Output of a DFT surrogate for known or invented materials

When the BaHf₀.₅Ge₀.₅O₃/BaZrO₃ heterojunction, (001) orientation, at the in-plane lattice constant of SrSnO₃ is calculated with an ML model of a dielectric-dependent hybrid+SOC (remark: this method failed a lab check), the electron barrier from the first layer into the second is -1.19 eV.

When La0.5Y0.5GaO3/NaTa0.5Sb0.5O3 on SrSn0.25Ti0.75O3(001) is calculated with an ML model of a dielectric-dependent hybrid+SOC (remark: this method failed a lab check), the electron barrier from the first layer into the second is -1.08 eV.

We ran an ML model of a dielectric-dependent hybrid+SOC on the β-Ga₂O₃/β-Al₀.₅In₀.₅GaO₃ heterojunction, (001) orientation, at the in-plane lattice constant of β-Al₀.₅Ga₁.₅O₃ (remark: this method failed a lab check) and found that its electron barrier from the first layer into the second is -0.09 eV.

When the β-Al₁.₂₅In₀.₂₅Ga₀.₅O₃/β-(Al₀.₇₅Ga₀.₂₅)₂O₃ heterojunction, (010) orientation, at the in-plane lattice constant of β-Al₀.₂₅Ga₁.₇₅O₃ is calculated with an ML model of a dielectric-dependent hybrid+SOC (remark: this method failed a lab check), the electron barrier from the first layer into the second is 0.76 eV.

When the La₀.₅Y₀.₅ScO₃/PbZr₀.₂₅Ti₀.₇₅O₃ heterojunction, (001) orientation, at the in-plane lattice constant of KTaO₃ is calculated with an ML model of a dielectric-dependent hybrid+SOC (remark: this method failed a lab check), the electron barrier from the first layer into the second is -2.86 eV.

When KNbO3/BaHf0.25Ge0.75O3 on SrZr0.5Hf0.5O3(001) is calculated with an ML model of a dielectric-dependent hybrid+SOC (remark: this method failed a lab check), the electron barrier from the first layer into the second is 0.31 eV.

We ran an ML model of a dielectric-dependent hybrid+SOC on the β-Al₀.₅In₀.₂₅Ga₁.₂₅O₃/β-(Al₀.₂₅Ga₀.₇₅)₂O₃ heterojunction, (001) orientation, at the in-plane lattice constant of β-AlIn₀.₂₅Ga₀.₇₅O₃ (remark: this method failed a lab check) and found that its electron barrier from the first layer into the second is 0.21 eV.

We ran an ML model of a dielectric-dependent hybrid+SOC on the β-(Al₀.₇₅In₀.₂₅)₂O₃/β-Al₀.₅In₀.₂₅Ga₁.₂₅O₃ heterojunction, (2̄01) orientation, at the in-plane lattice constant of β-AlIn₀.₂₅Ga₀.₇₅O₃ (remark: this method failed a lab check) and found that its electron barrier from the first layer into the second is -0.71 eV.

When the β-Al₀.₇₅In₀.₅Ga₀.₇₅O₃/β-Ga₂O₃ heterojunction, (2̄01) orientation, at the in-plane lattice constant of β-Al₀.₂₅Ga₁.₇₅O₃ is calculated with an ML model of a dielectric-dependent hybrid+SOC (remark: this method failed a lab check), the electron barrier from the first layer into the second is -0.16 eV.

When β-Al0.5Ga1.5O3/β-Al0.5In0.5GaO3 on β-Al0.25Ga1.75O3(001) is calculated with an ML model of a dielectric-dependent hybrid+SOC (remark: this method failed a lab check), the electron barrier from the first layer into the second is -0.45 eV.

We ran an ML model of a dielectric-dependent hybrid+SOC on the β-Al₀.₇₅In₀.₂₅GaO₃/β-(Al₀.₆₂₅Ga₀.₃₇₅)₂O₃ heterojunction, (2̄01) orientation, at the in-plane lattice constant of β-Ga₂O₃ (remark: this method failed a lab check) and found that its electron barrier from the first layer into the second is 0.49 eV.

When the BaGeO₃/SrHf₀.₅Ti₀.₅O₃ heterojunction, (001) orientation, at the in-plane lattice constant of LaScO₃ is calculated with an ML model of a dielectric-dependent hybrid+SOC (remark: this method failed a lab check), the electron barrier from the first layer into the second is 2.62 eV.

We ran an ML model of a dielectric-dependent hybrid+SOC on β-Al0.25In0.25Ga1.5O3/β-In0.25Ga1.75O3 on β-Al0.25Ga1.75O3(001) (remark: this method failed a lab check) and found that its electron barrier from the first layer into the second is -0.17 eV.

When the Na₀.₅Ag₀.₅NbO₃/KTa₀.₂₅Nb₀.₇₅O₃ heterojunction, (001) orientation, at the in-plane lattice constant of Ba₀.₅Sr₀.₅TiO₃ is calculated with an ML model of a dielectric-dependent hybrid+SOC (remark: this method failed a lab check), the electron barrier from the first layer into the second is -0.11 eV.

We ran an ML model of a dielectric-dependent hybrid+SOC on the KTa₀.₂₅Nb₀.₇₅O₃/CaTiO₃ heterojunction, (001) orientation, at the in-plane lattice constant of BaSn₀.₂₅Ti₀.₇₅O₃ (remark: this method failed a lab check) and found that its electron barrier from the first layer into the second is 0.67 eV.

When the NaTaO₃/LaGaO₃ heterojunction, (001) orientation, at the in-plane lattice constant of LaAlO₃ is calculated with an ML model of a dielectric-dependent hybrid+SOC (remark: this method failed a lab check), the electron barrier from the first layer into the second is 1.57 eV.

We ran an ML model of a dielectric-dependent hybrid+SOC on the β-(Al₀.₃₇₅Ga₀.₆₂₅)₂O₃/β-(Al₀.₆₂₅Ga₀.₃₇₅)₂O₃ heterojunction, (001) orientation, at the in-plane lattice constant of β-Al₀.₅Ga₁.₅O₃ (remark: this method failed a lab check) and found that its electron barrier from the first layer into the second is 0.48 eV.

We ran an ML model of a dielectric-dependent hybrid+SOC on the BaZrO₃/La₀.₅Bi₀.₅Sc₀.₅Lu₀.₅O₃ heterojunction, (001) orientation, at the in-plane lattice constant of SrZrO₃ (remark: this method failed a lab check) and found that its electron barrier from the first layer into the second is -0.23 eV.

When the YScO₃/SrTiO₃ heterojunction, (001) orientation, at the in-plane lattice constant of PbHfO₃ is calculated with an ML model of a dielectric-dependent hybrid+SOC (remark: this method failed a lab check), the electron barrier from the first layer into the second is -2.66 eV.

We ran an ML model of a dielectric-dependent hybrid+SOC on the β-Al₀.₅In₀.₅GaO₃/β-Al₀.₂₅In₀.₅Ga₁.₂₅O₃ heterojunction, (010) orientation, at the in-plane lattice constant of β-Al₀.₂₅Ga₁.₇₅O₃ (remark: this method failed a lab check) and found that its electron barrier from the first layer into the second is -0.19 eV.

When the La₀.₅Bi₀.₅Sc₀.₅Y₀.₅O₃/PbSnO₃ heterojunction, (001) orientation, at the in-plane lattice constant of CaZr₀.₅Sn₀.₅O₃ is calculated with an ML model of a dielectric-dependent hybrid+SOC (remark: this method failed a lab check), the electron barrier from the first layer into the second is -1.05 eV.

We ran an ML model of a dielectric-dependent hybrid+SOC on β-Al0.75In0.5Ga0.75O3/β-Ga2O3 on β-AlIn0.25Ga0.75O3(010) (remark: this method failed a lab check) and found that its electron barrier from the first layer into the second is 0.07 eV.

When the β-Al₀.₅In₀.₂₅Ga₁.₂₅O₃/β-(Al₀.₇₅In₀.₂₅)₂O₃ heterojunction, (010) orientation, at the in-plane lattice constant of β-Al₀.₂₅Ga₁.₇₅O₃ is calculated with an ML model of a dielectric-dependent hybrid+SOC (remark: this method failed a lab check), the electron barrier from the first layer into the second is 0.57 eV.

We ran an ML model of a dielectric-dependent hybrid+SOC on the SrZr₀.₅Ti₀.₅O₃/PbSnO₃ heterojunction, (001) orientation, at the in-plane lattice constant of LaGaO₃ (remark: this method failed a lab check) and found that its electron barrier from the first layer into the second is -0.72 eV.

We ran an ML model of a dielectric-dependent hybrid+SOC on the BaTiO₃/K₀.₅Ag₀.₅Ta₀.₂₅Nb₀.₇₅O₃ heterojunction, (001) orientation, at the in-plane lattice constant of SrTiO₃ (remark: this method failed a lab check) and found that its electron barrier from the first layer into the second is -0.42 eV.

We ran an ML model of a dielectric-dependent hybrid+SOC on Ba0.5Sr0.5TiO3/KTaO3 on GdScO3(001) (remark: this method failed a lab check) and found that its electron barrier from the first layer into the second is 0.07 eV.

When the LaAl₀.₂₅In₀.₇₅O₃/KNbO₃ heterojunction, (001) orientation, at the in-plane lattice constant of Ba₀.₅Ca₀.₅Hf₀.₅Ti₀.₅O₃ is calculated with an ML model of a dielectric-dependent hybrid+SOC (remark: this method failed a lab check), the electron barrier from the first layer into the second is -2.54 eV.

We ran an ML model of a dielectric-dependent hybrid+SOC on β-Al0.75In0.5Ga0.75O3/β-AlGaO3 on β-Al0.5Ga1.5O3(−201) (remark: this method failed a lab check) and found that its electron barrier from the first layer into the second is 0.73 eV.

We ran an ML model of a dielectric-dependent hybrid+SOC on the Ba₀.₅Ca₀.₅Hf₀.₂₅Sn₀.₇₅O₃/CaZrO₃ heterojunction, (001) orientation, at the in-plane lattice constant of SrTiO₃ (remark: this method failed a lab check) and found that its electron barrier from the first layer into the second is 1.14 eV.

We ran an ML model of a dielectric-dependent hybrid+SOC on the CaSnO₃/KTa₀.₅Sb₀.₅O₃ heterojunction, (001) orientation, at the in-plane lattice constant of SrTiO₃ (remark: this method failed a lab check) and found that its electron barrier from the first layer into the second is 0.40 eV.

When the Ca₀.₅Pb₀.₅SnO₃/LaGa₀.₅In₀.₅O₃ heterojunction, (001) orientation, at the in-plane lattice constant of SrTiO₃ is calculated with an ML model of a dielectric-dependent hybrid+SOC (remark: this method failed a lab check), the electron barrier from the first layer into the second is 1.11 eV.

When β-In0.5Ga1.5O3/β-Al0.5Ga1.5O3 on β-Ga2O3(−201) is calculated with an ML model of a dielectric-dependent hybrid+SOC (remark: this method failed a lab check), the electron barrier from the first layer into the second is 0.51 eV.